Estimates, from a fitted model

For each compound: ML-estimated Debye characteristic temperature [K]; ML-estimated volume per atom [Å³]; ML-estimated shear modulus [GPa]
P2₁/c P₂S₂Se₃, 170 26.6 8
CaCuAs₂, 270 19.84 30
I4mm NiGe₃Pt, 280 15.72 47
P4/nmm LaAu₀.₀₇₇₆Cu₀.₈₉₂₄Sb₂, 230 24.9 29
Tm₅Ni₂Ge₄, 300 20.0 56
Y₂RhSi₂, 390 19.47 68
Cd₂Ge, 230 22.7 26
YCrRuAs₂, 300 17.65 55
BaCa₂Bi₂, 180 39.2 18
Tm₆Bi₂Fe, 190 26.4 32
Fm3̄m LiPt₂Ge, 210 13.63 36
GdSb₂, 210 27.4 31
Ti₃Al₀.₇Ge₀.₃, 460 16.69 60
Sc2In3Mo3, 300 19.14 57
H₀.₇K₁.₃O, 280 16.40 12
RuAs₀.₅P₀.₅S, 520 15.73 110
SrZrSb, 230 29.2 33
Li₀.₀₅ZrPd₂.₇₅Mo₀.₂₅, 300 15.95 64
CrSiSe3, 260 22.0 22
Cl₀.₀₂Y₀.₉₈Zn₂Ge₂, 320 18.79 39
GdZnB₅O₁₀, 670 9.07 80
RbLa₀.₀₂Tb₀.₉₈S₂, 270 27.6 28
Pnma ZnSb₃, 220 28.8 25
Na₂BiS₂, 210 24.4 16